Surrogate-model predictions

Calculations on S on Si's site next to interstitial vanadium (V, which isn't a vacancy) in zinc-blende SiGe [F-43m] (an ordered alloy) with ML-estimated HSE06 (remark: shallow levels aren't counted) yield a transition level below conduction band (+1/0) of 0.27 eV. Calculations on interstitial Si complexed with a Mg-for-Si substitution in α-quartz silica [P3₂21] with ML-estimated HSE06 (remark: shallow levels aren't counted) yield a transition level below conduction band (+1/0) of 4.06 eV. With ML-estimated HSE06, we obtain for a Zr-for-Ga substitution complexed with a Na-for-Ga substitution in beta-gallium oxide [C2/m] (remark: shallow levels aren't counted) a transition level below conduction band (0/-1) of 3.16 eV. With surrogate HSE06, we obtain for a K substitutional complexed with an Au substitutional in germanium (remark: shallow levels aren't counted) a transition level below conduction band (-1/-2) of 0.16 eV. Calculations on a Re-for-Al substitution complexed with a Mn-for-Al substitution in α-alumina [R-3c] with ML-predicted HSE06 (remark: shallow levels aren't counted) yield a transition level below conduction band (+1/0) of 4.79 eV. With ML-estimated HSE06, we obtain for a Zn-for-Y substitution complexed with a C-for-Y substitution in cubic yttrium oxide (remark: shallow levels aren't counted) a transition level below conduction band (+1/0) of 4.36 eV. Calculations on As on In's site next to O on P's site in zinc-blende InP [F-43m] with estimated HSE06 (remark: shallow levels aren't counted) yield a transition level below conduction band (0/-1) of 0.04 eV. Calculations on a Ti-for-Ga substitution complexed with a C-for-N substitution in gallium nitride with ML-HSE06 (remark: shallow levels aren't counted) yield a transition level below conduction band (+1/0) of 3.09 eV. Calculations on Al on Zn's site next to Y on Zn's site in ZnTe [F-43m] with ML-HSE06 (remark: shallow levels aren't counted) yield a transition level below conduction band (+2/0) of 0.42 eV. With ML-estimated HSE06, we obtain for As on N's site next to interstitial N in wurtzite AlN [P63mc] (remark: shallow levels aren't counted) a transition level below conduction band (+4/+3) of 5.35 eV. Calculations on a Zr-for-B substitution complexed with an O-for-N substitution in hexagonal boron nitride with estimated HSE06 (remark: shallow levels aren't counted) yield a transition level below conduction band (0/-1) of 0.3 eV. Calculations on a Li-for-Ga substitution complexed with a Be-for-Ga substitution in gallium phosphide with ML-predicted HSE06 (remark: shallow levels aren't counted) yield a transition level below conduction band (0/-1) of 2.1 eV. Calculations on a Se-for-O substitution complexed with a Re-for-Zn substitution in zinc oxide with estimated HSE06 (remark: shallow levels aren't counted) yield a transition level below conduction band (+3/+2) of 1.42 eV. Calculations on a Li interstitial complexed with an O-on-Hf antisite in ferroelectric orthorhombic hafnium oxide with ML-estimated HSE06 (remark: shallow levels aren't counted) yield a transition level below conduction band (0/-1) of 3.02 eV. Calculations on a Ca-for-C substitution complexed with an As-for-C substitution in 4H-silicon carbide with ML-predicted HSE06 (remark: shallow levels aren't counted) yield a transition level below conduction band (+1/0) of 1.59 eV. Calculations on a C interstitial complexed with a S-for-O substitution in bixbyite indium oxide [Ia-3] with surrogate HSE06 (remark: shallow levels aren't counted) yield a transition level below conduction band (+6/+4) of 2.1 eV. Calculations on Ag on Si's site next to interstitial Ni in diamond cubic Si [Fd-3m] with ML-predicted HSE06 (remark: shallow levels aren't counted) yield a transition level below conduction band (+1/0) of 0.94 eV. Calculations on Sn on Mo's site next to interstitial H in 2H-MoS2 [P63/mmc] with ML-predicted HSE06 (remark: shallow levels aren't counted) yield a transition level below conduction band (0/-1) of 1.38 eV. Calculations on a K interstitial complexed with a Cr interstitial in cubic boron arsenide with ML-HSE06 (remark: shallow levels aren't counted) yield a transition level below conduction band (+2/+1) of 1.21 eV. Calculations on a Te-for-O substitution complexed with a Mo-for-Sn substitution in alpha-tin monoxide with ML-predicted HSE06 (remark: shallow levels aren't counted) yield a transition level below conduction band (+2/+1) of 0.24 eV.